Estimates from a network trained on simulations for materials that may not exist

According to ML-r²SCAN+rVV10, ReHg7B12P4 [Amm2] has a predicted Eg of 0.0 eV.
At the ML-r²SCAN+rVV10 with HSE06 band edges level, cubic titanium cobalt antimonide (110) with an orthorhombic calcium hydride (100) overlayer shows an Ev(CaH2) - Ev(TiCoSb) of -1.9 eV.